Surrogate-model predictions

estimated r2SCAN+rVV10 run on trigonal Sc2C (01-11) on top of tetragonal TaRu (111) finished: ideal work of separation = 3.47 J/m^2
estimated r2SCAN+rVV10 run on orthorhombic ScGe (001) on top of tetragonal Ba4Sb2O (001) (remark: this method failed a lab check: work of separation) finished: ideal work of separation = 1.04 J/m^2